Output of a DFT surrogate for possibly hypothetical materials (not first-principles results)

With ML-r2SCAN+rVV10 with HSE06 band edges, we obtain for I4/mmm TiAl3(001) on R-3c AlF3(01-12) (remark: this method failed a lab check) an n-SBH of 2.72 eV.
Calculations on BaLa₇Mg₂Si₆Ni₃ (Cmcm) with ML-DFT (r2SCAN) yield a formation energy of -0.64 eV atom⁻¹.
With ML-DFT (r2SCAN), we obtain for SnSi₃C₄ (Pmn2₁) (temperature: 300) a direction-averaged phonon thermal conductivity of the isotopically pure crystal at 300 K from the Boltzmann transport equation with r2SCAN of 124 W/(m·K).
Calculations on the (110) facet of Ba₂CaO₃ (Immm) with ML-r2SCAN+U+rVV10 yield a γ_surf of 0.61 J m-2.
Calculations on the (120) surface of ZnSnN2 (Pna21) with ML-DFT (r2SCAN) yield a valence band maximum below the vacuum level of 5.31 eV.
Calculations on 72.9SiO₂·22.9TiO₂·4.2B₂O₃ glass with ML-r2SCAN+rVV10 (remark: a learned potential made the glass) yield a formation energy of -2.99 eV atom⁻¹.
Calculations on LaₓBi₁₋ₓScO₃ (x = 0.5)/BaSnO₃ on a (001) PbSn₀.₅Ti₀.₅O₃ substrate with an ML model of a dielectric-dependent hybrid + spin-orbit coupling (remark: this method failed a lab check) yield a valence-band edge of the first layer above that of the second layer of 1.57 eV.
With ML-r2SCAN+rVV10, we obtain for K₂Na₄(O₂)₃ (Pbca) a hole effective mass mp* of 8.2 m_e.
With ML-DFT (r2SCAN), we obtain for crystalline NbAlN₂/a-HfSiO₄ (remark: a learned potential made the glass) an unrelaxed work of adhesion of 2.01 J m-2.
With ML-r2SCAN+rVV10, we obtain for 63.2HfO₂·14.9Bi₂O₃·21.8PbO glass (remark: a learned potential made the glass) a volumetric mass density of 8.89 g/cc.
With ML-RPBE, we obtain for the (010) surface of Zr2RhCu2 (Cmcm) an adsorption energy of atomic nitrogen at the GGA-RPBE level of -1.40 eV.
Calculations on Y on Tl's site in Rb3TaTl3SbO8 (P21/c) with ML-hybrid DFT (HSE06) (remark: further charges may be stable) yield a (+1/0) thermodynamic transition level above the valence band edge of 2.55 eV.
Calculations on PdCu on a 3C-SiC (001) substrate with ML-r2SCAN with HSE06 band edges (remark: this method failed a lab check) yield an n-SBH of 0.71 eV.
With ML-r2SCAN+rVV10 with HSE06 band edges, we obtain for an orthorhombic NiB (110)/rhombohedral Ba₂PCl (101̄4) Schottky contact (remark: this method failed a lab check) an n-SBH of 0.71 eV.
Calculations on the cubic Co₂FeAl (111)/cubic GeTe (110) interface with ML-r2SCAN+rVV10 (remark: this method failed a lab check) yield a work of separation W_sep of 2.83 J m-2.
Calculations on Zr₃TaC₂N₂ (R3̄m) with ML-DFT (r2SCAN) yield a formation energy of -1.43 eV atom⁻¹.
With ML-DFT (r2SCAN), we obtain for the neutral Ni vacancy in Nd₃Ni₂B₂N₃ (I4/mmm) (Ni-rich chemical potentials) a formation enthalpy of 1.57 eV.
Calculations on Ta₃V/a-SiO₂ with ML-DFT (r2SCAN) (remark: a learned potential made the glass) yield an unrelaxed work of adhesion of 2.53 J m-2.
With ML-GW (G₀W₀@r2SCAN), we obtain for CsReO₄ (Pbam) a predicted band-gap energy of 7.43 eV.
Calculations on amorphous Sb63Al37 oxynitride with 19% N with an ML model of a learned potential yield a volumetric mass density of 4.56 g/cc.
Calculations on a single Pt ↔ Ca site swap in CaPtP₂ (P2/m) (charge: 0) with ML-DFT (r2SCAN) yield an energy cost of swapping two nearby atoms of 4.06 eV.
With ML-DFT (r2SCAN), we obtain for SrCo (Pnma) a bulk modulus B0 of 31.7 GPa.
Calculations on Na₃Sr₂TaN₄ (C222₁) (temp. 300 K) with ML-DFT (r2SCAN) yield a kL (no isotope scattering) of 2.15 W/(m·K).
With ML-DFT (r2SCAN), we obtain for crystalline OsN/a-Al₂O₃, with 7 O/nm² at the interface (remark: a learned potential made the glass; this method failed a lab check) an EWF of 6.04 eV.